Surrogate-model predictions

## Pnma PtSi(101) on Pm-3m VTc(110)
ML-estimated r²SCAN+rVV10 results
work of separation (WoS): 3.87 J m⁻²